Estimates for ideal, clean interfaces

{"compound": "Ni3N(10-11)/ScAlCO(10-11)", "method": "estimated r2SCAN+rVV10", "remark": "this method failed a lab check: work of separation", "ideal work of separation (W_sep) [J/m^2]": 2.85}
{"compound": "LaCd(110)/Pd4Se(110)", "method": "estimated r2SCAN+rVV10", "ideal work of separation (W_sep) [J/m^2]": 3.59}
{"compound": "Pnma SrSnO3(101) on C2/c NdB3O6(10-1)", "method": "estimated r2SCAN+rVV10", "ideal work of separation (W_sep) [J/m^2]": 1.42}
{"compound": "I4/mmm Dy2O2Te(103) on F-43m InP(110)", "method": "estimated r2SCAN+rVV10", "ideal work of separation (W_sep) [J/m^2]": 0.73}
{"compound": "ScRh3(110)/Ta3B2(110)", "method": "estimated r2SCAN+rVV10", "ideal work of separation (W_sep) [J/m^2]": 5.22}
{"compound": "MoO3(100)/YScO3(001)", "method": "estimated r2SCAN+rVV10", "ideal work of separation (W_sep) [J/m^2]": 0.8}
{"compound": "TaC(100)/Fe3Si(100)", "method": "estimated r2SCAN+rVV10", "ideal work of separation (W_sep) [J/m^2]": 3.63}
{"compound": "Fe3Al2Si4(001)/CaIn2P2(0001)", "method": "estimated r2SCAN+rVV10", "remark": "this method failed a lab check: work of separation", "ideal work of separation (W_sep) [J/m^2]": 2}
{"compound": "Cu6Sn5(110)/MoSe2(0001)", "method": "estimated r2SCAN+rVV10", "remark": "this method failed a lab check: work of separation", "ideal work of separation (W_sep) [J/m^2]": 0.55}
{"compound": "cubic GaN(110)/InGaSb2(112) [zincblende (110)]", "method": "estimated r2SCAN+rVV10", "ideal work of separation (W_sep) [J/m^2]": 1.11}
{"compound": "Cs2TeCl6(110)/Ge(111)", "method": "estimated r2SCAN+rVV10", "ideal work of separation (W_sep) [J/m^2]": 0.48}
{"compound": "I41/amd HfSiO4(100) on Ibam SiSe2(100)", "method": "estimated r2SCAN+rVV10", "ideal work of separation (W_sep) [J/m^2]": 0.19}
{"compound": "FeCo(110)/ThNi2(10-10)", "method": "estimated r2SCAN+rVV10", "ideal work of separation (W_sep) [J/m^2]": 3.81}
{"compound": "AuZn(110)/LaS(100)", "method": "estimated r2SCAN+rVV10", "ideal work of separation (W_sep) [J/m^2]": 1.59}
{"compound": "ErNiSb(110)/Li2S(110)", "method": "estimated r2SCAN+rVV10", "ideal work of separation (W_sep) [J/m^2]": 0.83}
{"compound": "MoC(10-10)/MoB2(10-11)", "method": "estimated r2SCAN+rVV10", "ideal work of separation (W_sep) [J/m^2]": 5.81}
{"compound": "RuB2(001)/Pt(110)", "method": "estimated r2SCAN+rVV10", "ideal work of separation (W_sep) [J/m^2]": 3.91}
{"compound": "NdNbO4(010)/NaInSe2(01-12)", "method": "estimated r2SCAN+rVV10", "ideal work of separation (W_sep) [J/m^2]": 0.49}
{"compound": "ThNi2(0001)/Nb6C5(110)", "method": "estimated r2SCAN+rVV10", "ideal work of separation (W_sep) [J/m^2]": 4.35}
{"compound": "I4/mmm TaNi2(001) on P6/mmm MgB2(10-11)", "method": "estimated r2SCAN+rVV10", "ideal work of separation (W_sep) [J/m^2]": 3.77}
{"compound": "MoP(10-11)/Ti3Al(10-10)", "method": "estimated r2SCAN+rVV10", "ideal work of separation (W_sep) [J/m^2]": 4.35}
{"compound": "TiO2(100) (P4_2/mnm)/Sc2O2S(0001)", "method": "estimated r2SCAN+rVV10", "ideal work of separation (W_sep) [J/m^2]": 0.99}
{"compound": "TbN(100)/RbTmO2(0001)", "method": "estimated r2SCAN+rVV10", "ideal work of separation (W_sep) [J/m^2]": 0.18}
{"compound": "Rh(111) on YSi(111) (CrB structure)", "method": "estimated r2SCAN+rVV10", "remark": "this method has passed no lab check, and failed one on pairs that react", "separation work [J/m^2]": 3.92}